Learned estimates of DFT results for materials that may not exist (not simulated directly).

Calculations on a TiAl₃(112)/MnO(100) stack with ML-r2SCAN+rVV10 with HSE06 band edges (remark: this method failed a lab check) yield an n-SBH of 0.92 eV.

Calculations on Cr₇Be₇NpSi₁₅ [No. 183] with ML-HSE06 yield a predicted VBM–CBM gap of 0.00 eV.

Calculations on In3Cu5SiHg4SbTe12 [P21] with ML-HSE06+D3 yield a predicted VBM–CBM gap of 0.28 eV.

Calculations on Au solute in Pt at 650 K with ML-r2SCAN yield a free energy of solute segregation to grain boundaries of -0.16 eV.

Calculations on a BaPd(010)/In₂O₃(110) stack with ML-r2SCAN+rVV10 with HSE06 band edges (remark: this method failed a lab check) yield an n-SBH of -0.36 eV.

Calculations on Ga₂HgHf₈C₆S [No. 25] with ML-r2SCAN yield a formation energy from the elements of -1.00 eV/atom.

With ML-r2SCAN, we obtain for Sn₂Rb₄Br₃F₉ [No. 35] (temperature: 300) an isotopically pure average lattice thermal conductivity at 300 K (r2SCAN, BTE) of 0.44 W/(m·K).

With ML-r2SCAN+rVV10, we obtain for amorphous Si₂₅.₈Ba₇.₅Zr₂.₅O₆₄.₂ (remark: a learned potential made the glass) a tensile modulus of 59 GPa.